According to ML-r2SCAN+rVV10, cubic NiAl (111) covered by cubic TmMg (111), coincidence cell 3 (remark: this method failed a lab check) has a work of separation per unit area of 3.6 J/m². At the ML-r2SCAN+rVV10 level, hexagonal MoTe₂ (0001) covered by orthorhombic CaH₂ (011) (remark: this method failed a lab check) shows a work of separation per unit area of 0.3 J/m². At the ML-r2SCAN+rVV10 level, cubic TiC (100) covered by hexagonal WC (112̄0) (remark: this method failed a lab check) shows a work of separation per unit area of 3.9 J/m². At the ML-r2SCAN+rVV10 level, tetragonal TaAs (103) covered by cubic LaTe (100) (remark: this method failed a lab check) shows a work of separation per unit area of 1.5 J/m². At the ML-r2SCAN+rVV10 level, P21/c Ca3WO6(010) on R-3c Ga2O3(10-11) (remark: this method failed a lab check) shows a work of separation per unit area of 2.1 J/m². At the ML-r2SCAN+rVV10 level, trigonal SiTe₂ (0001) covered by monoclinic MoO₂ (010) (remark: this method failed a lab check) shows a work of separation per unit area of 0.3 J/m². According to ML-r2SCAN+rVV10, orthorhombic Ba₂ZnSb₂ (010) covered by cubic K₂SnCl₆ (100) (remark: this method failed a lab check) has a work of separation per unit area of 0.3 J/m². According to ML-r2SCAN+rVV10, cubic YAg (100) covered by hexagonal MoN (101̄0) (remark: this method failed a lab check) has a work of separation per unit area of 3.6 J/m².